Compound  Method  Remark  Work of separation per unit area [J m⁻²]
P4/nmm PrOI(001) on F-43m CdTe(100)  ML-r²SCAN+rVV10  this method failed a lab check  0.21
Fm-3m CdF2(110) on Immm V3B4(001)  ML-r²SCAN+rVV10  this method failed a lab check  2.75
film of tetragonal FePt(001) on monoclinic TiS$_3$(001), coincidence cell 2  ML-r²SCAN+rVV10  this method failed a lab check  2.50
film of cubic CoSi(100) on cubic ZrO$_2$(111)  ML-r²SCAN+rVV10  this method failed a lab check  1.28
film of cubic VN(100) on rhombohedral Ni$_3$Se$_2$(10-11)  ML-r²SCAN+rVV10  this method failed a lab check  1.05
film of fluorite CaF$_2$(110) on cubic BaS(100)  ML-r²SCAN+rVV10  this method failed a lab check  0.54
Pm-3m HoRh(111) on P63/mmc BN(0001)  ML-r²SCAN+rVV10  this method failed a lab check  0.57
film of orthorhombic PdS$_2$(001) on cubic CdSe(100)  ML-r²SCAN+rVV10  this method failed a lab check  0.40